Cu1 Sr2 (C2/m, #12)
functional: ML-r²SCAN+rVV10
12 component of the elastic stiffness tensor in Voigt notation: 12 GPa

Ca8 Ga2 Mg1 (C2/m, #12)
functional: ML-r2SCAN
12 component of the elastic stiffness tensor in Voigt notation: 15 GPa

Co2O3(OH)2 (Cc)
functional: ML-r²SCAN+U+rVV10
12 component of the elastic stiffness tensor in Voigt notation: 80 GPa

Ge1 S5 Sc2 (P21/c, #14)
functional: ML-r2SCAN
12 component of the elastic stiffness tensor in Voigt notation: 29 GPa

Na5(PO4)Se (P4/nmm)
functional: ML-r2SCAN
12 component of the elastic stiffness tensor in Voigt notation: 28 GPa

Bi1 Sc5 Te5 (C2/m, #12)
functional: ML-r²SCAN+rVV10
12 component of the elastic stiffness tensor in Voigt notation: 20 GPa

Cs1 Te2 Tm1 (P63/mmc, #194)
functional: ML-r²SCAN+rVV10
12 component of the elastic stiffness tensor in Voigt notation: 18 GPa

Ba7 Ca1 Co3 O24 Pa5 (Cm, #8)
functional: ML-r²SCAN+U
12 component of the elastic stiffness tensor in Voigt notation: 81 GPa

Co3 I1 Nb7 O13 (F-43c, #219)
functional: ML-r²SCAN+U
12 component of the elastic stiffness tensor in Voigt notation: 128 GPa

Ag2 In1 Se4 Zn1 (I-4, #82)
functional: ML-r2SCAN
12 component of the elastic stiffness tensor in Voigt notation: 54 GPa

Br5 Cu2 H2 O5 Sm3 (R-3m, #166)
functional: ML-r²SCAN+rVV10
12 component of the elastic stiffness tensor in Voigt notation: 40 GPa

Ca1 Mg1 Pt1 (P-62m, #189)
functional: ML-r2SCAN
12 component of the elastic stiffness tensor in Voigt notation: 48 GPa

Cu5 Mg3 Nb1 Pd8 Pt1 Sr3 (P4mm, #99)
functional: ML-r2SCAN
12 component of the elastic stiffness tensor in Voigt notation: 69 GPa

Hf10 N16 Sr3 Zr3 (Pnnm, #58)
functional: ML-r2SCAN
12 component of the elastic stiffness tensor in Voigt notation: 105 GPa

As3MnAlS7 (P63)
functional: ML-r2SCAN
12 component of the elastic stiffness tensor in Voigt notation: 13 GPa

Sr4Hf4ZnIn4Pt3 (P4mm)
functional: ML-r2SCAN
12 component of the elastic stiffness tensor in Voigt notation: 51 GPa

Bi2 Pd1 Ti6 (P-62m, #189)
functional: ML-r2SCAN
12 component of the elastic stiffness tensor in Voigt notation: 89 GPa

In13 Ir1 La8 Pt1 Ru6 (P-3, #147)
functional: ML-r2SCAN
12 component of the elastic stiffness tensor in Voigt notation: 64 GPa

La1 Pt1 S4 Sc1 (P2/c, #13)
functional: ML-r2SCAN
12 component of the elastic stiffness tensor in Voigt notation: 59 GPa

O16 Sn1 Ti4 Zr3 (I41/a, #88)
functional: ML-r2SCAN
12 component of the elastic stiffness tensor in Voigt notation: 173 GPa

Al1 Ir3 Ti2 (P6/mmm, #191)
functional: ML-r2SCAN
12 component of the elastic stiffness tensor in Voigt notation: 157 GPa

La3CuGe3 (Imm2)
functional: ML-r2SCAN
12 component of the elastic stiffness tensor in Voigt notation: 48 GPa

Cu1 Ga4 Ni1 Sr2 (Amm2, #38)
functional: ML-r2SCAN
12 component of the elastic stiffness tensor in Voigt notation: 54 GPa

As12 Hg1 Si6 Zn5 (I-4, #82)
functional: ML-r²SCAN+rVV10
12 component of the elastic stiffness tensor in Voigt notation: 53 GPa